Formula; Symmetry; System; Method; Remark; Result
SrRhBi2 (103); Immm; -; ML-r2SCAN meta-GGA; -; hydrogen adsorption energy calculated with the r²SCAN functional 0.0 eV
AuNbIn2; R3; -; ML-r2SCAN meta-GGA; -; bulk modulus B 115 GPa
ordered BaBr1.5Cl0.5; P-4m2; -; ML-r2SCAN+rVV10; -; estimated energy band gap 5.1 eV
ordered Mg0.5Zn0.5Se; R3m; neutral Zn vacancy, in the zinc-rich limit; ML-r2SCAN+rVV10; -; formation energy 4.2 eV
BaIn2O4; C2/m; Mg incorporated on the In sublattice; ML-r2SCAN+rVV10 with HSE06 band edges; further charges may be stable; (0/-1) CTL above the VBM 1.1 eV
Sr10Pd2Ru9Rh3; Immm; (114) surface; ML-DFT (PBEsol); -; work function Φ 2.6 eV
Fe3Si/InAlAs2(001) Schottky junction; -; -; ML-r2SCAN meta-GGA; -; energy per unit interface area 2.0 J/m^2
Nd2YTa2NbO12; C2/c; -; ML-HSEsol; -; static dielectric constant 19
KIF2 (10-17); R-3m; -; ML-r2SCAN+rVV10; -; ionisation energy 5.7 eV
Ag2Sb2S5; P-1; -; ML-r2SCAN meta-GGA; -; CBM effective mass 0.5 m₀
Ba12Hf12AlZn2Sn3; P-6m2; -; ML-r2SCAN meta-GGA; -; modulus of elasticity in shear 18 GPa
Na3Ti8Al4AgO24; P-1; -; ML-r2SCAN meta-GGA; -; high-frequency dielectric constant ε_∞ 4.1
Y3ScO6; R-3; Ta on O's site; ML-HSE06 hybrid DFT; further charges may be stable; (0/-1) CTL above the VBM 4.6 eV
Be2TlFeSnF11; P-1; -; ML-PBEsol+U; -; static dielectric constant 11
SrSc2S3 (110); P4mm; -; ML-r2SCAN meta-GGA; -; work function Φ 2.2 eV
MgZn3BeSe5; P3m1; neutral Zn vacancy, in the zinc-rich limit; ML-HSE06 hybrid DFT; -; formation energy 3.5 eV